Estimated by a model fitted to DFT

Crystal & Functional & Remark & Work of separation [J/m²] \\
\hline
P-4m2 InGaAs2(100) [zincblende (110)] on P-3m1 Ba3MgNb2O9(11-20) & surrogate r2SCAN+rVV10 & - & 0.99 \\
orthorhombic BiTaO$_{4}$ (010)/trigonal GaPO$_{4}$ (10-10) interface & surrogate r2SCAN+rVV10 & - & 0.25 \\
ZnF$_{2}$ (110) (rutile structure)–TiN (001) interface & surrogate r2SCAN+rVV10 & this method failed a lab check: a work of adhesion's change between two substrates & 1.05 \\
hexagonal BaAg$_{5}$ (0001)/trigonal Ti$_{2}$O (0001) interface & surrogate r2SCAN+rVV10 & - & 3.09 \\
orthorhombic Nb$_{3}$B$_{4}$ (001)/orthorhombic MgB$_{4}$ (101) interface & surrogate r2SCAN+rVV10 & this method failed a lab check: work of separation & 3.07 \\
I4/mmm In(110) on Pnma Ni3B(010) & surrogate r2SCAN+rVV10 & - & 3.16 \\
Pm-3m ScAl3(100) on Pm-3m SrTiO3(100) & surrogate r2SCAN+rVV10 & this method failed a lab check: work of separation & 2.24 \\
hexagonal TaS$_{2}$ (0001)/tetragonal Pb$_{2}$ZrTiO$_{6}$ (100) [perovskite (110)] interface & surrogate r2SCAN+rVV10 & this method failed a lab check: work of separation & 0.56 \\
monoclinic Hf$_{2}$Te (100)/tetragonal Nb$_{5}$Ge$_{3}$ (110) interface & surrogate r2SCAN+rVV10 & - & 2.57 \\
orthorhombic SrNbO$_{3}$ (010)/hexagonal Lu (10-10) interface & surrogate r2SCAN+rVV10 & - & 2.49 \\
P21/c MoO2(10-1) on Pbcm CaNb2O4(010) & surrogate r2SCAN+rVV10 & this method failed a lab check: work of separation & 1.86 \\
P4/mcc TaTe4(100) on P-3m1 Pr2O3(0001) & surrogate r2SCAN+rVV10 & this method failed a lab check: work of separation & 0.59 \\
I4/mmm In(001) on Pmmm KAuO2(001) & surrogate r2SCAN+rVV10 & this method failed a lab check: work of separation & 0.25 \\
TiSi$_{2}$ (010) (Cmcm)/tetragonal TlInTe$_{2}$ (110) interface & surrogate r2SCAN+rVV10 & this method failed a lab check: work of separation & 1.59 \\
hexagonal Ti (0001)/tetragonal In (101) interface & surrogate r2SCAN+rVV10 & - & 2.72 \\
hexagonal Tb (0001)/cubic YbPd (110) interface & surrogate r2SCAN+rVV10 & - & 2.18 \\